Within ML-r2SCAN+D3, amorphous Si32As35Se22Te11 (remark: a learned potential made the glass) is found to have a ΔE_form of -0.1 eV per atom. Within ML-r2SCAN+rVV10, Re2O5(SeO4)2 in #32 (remark: without LO-TO splitting) is found to have a highest phonon wavenumber at q = 0 (without LO–TO splitting) of 1112 cm-1. Within ML-r2SCAN, the (101) surface of scandium titanium oxide Sc2TiO5 in #62 is found to have an ionization potential of 6.7 eV. Within ML-r2SCAN, YbNi5Si3 in Pnma is found to have a ΔE_f of -0.7 eV per atom. Within ML-r2SCAN+U, BaMn(SeO4)2 in #12 is found to have a ΔE_f of -1.6 eV per atom. Ba2Si5O8 in #31 was studied in ML-DD-RSH-CAM with spin-orbit coupling, where its estimated electronic band gap equals 3.7 eV. melt-quenched amorphous iron-hafnium-boron (54 at.% Fe, 9 at.% Hf and 37 at.% B) was studied in ML-r2SCAN (remark: a learned potential made the glass), where its density equals 8.2 g/cm³. RaAg2(CO3)2 in #148 was studied in ML-r2SCAN, where its m_e* equals 0.6 m_0. Within ML-r2SCAN, CsK2Rb6MgF11 in #148 is found to have a m_e* of 0.5 m_0. TlPOS3 in R3m was studied in ML-r2SCAN, where its optical dielectric constant equals 4.8. Within ML-r2SCAN, a neutral vacancy on the Ru sublattice (V(Ru)) in ruthenium silicide RuSi2 in #180 (Ru-rich regime) is found to have a defect formation energy of 3.4 eV. Ga3O3(PO4) in #160 was studied in ML-r2SCANh, where its optical dielectric constant equals 3.1. TlAsS2 in #194 was studied in ML-r2SCAN+rVV10, where its modulus of rigidity equals 13 GPa. the ML MoTe2/a-Si0.8Ti0.2O2 interface was studied in ML-r2SCAN with hybrid band edges (remark: a learned potential made the glass; this method failed a lab check), where its CBO (Si0.8Ti0.2O2 relative to MoTe2) equals 1.1 eV. ZnAl2SiO6 in #15 was studied in ML-r2SCAN, where its estimated electronic band gap equals 4.3 eV. Pt2CrCO6 in P-1 was studied in ML-r2SCAN+U, where its estimated electronic band gap equals 0.0 eV. Mg3In7Sn9Pt in Cmmm was studied in ML-r2SCAN, where its modulus of rigidity equals 9 GPa. Within ML-r2SCAN+rVV10 with HSE06 band edges, a Cr (110)/rutile-structured SnO2 (100) stack is found to have an n-SBH of -0.5 eV. PbO_x-inserted amorphous SiO2/HfO2 at a cation dose of 10.9×10¹⁴ cm⁻² was studied in ML-r2SCAN (remark: a learned potential made the glass; this method failed a lab check; the HfO2 is largely crystalline), where its threshold voltage shift ΔV_th equals -0.91 V. The (01-2) surface of gallium silicide GaSi64 in #1 was studied in an ML model of the study of adsorption in HSE06+D4 (starting from r2SCAN's structures), where its HSE06+D4 adsorption energy of nitrogen equals -0.8 eV. Mn on the Y site in SrYF<sub>5</sub> in C2/c, #15 was studied in ML-r2SCAN with HSE06 band edges (remark: further charges may be stable), where its donor level (+1/0) above E_v equals 2.9 eV. an orthorhombic TlI (010)/rhombohedral Al2O3 (0001) junction was studied in ML-r2SCAN+rVV10 with HSE06 band edges, where its band offset VBM(TlI) − VBM(Al2O3) equals 2.0 eV. Within ML-r2SCAN+rVV10, scandium bromide in #148 is found to have a m_e* of 4 m_0. Within ML-r2SCAN, a dilute Se dopant in tin in #141 is found to have an impurity solution energy relative to its pure element of -0.2 eV.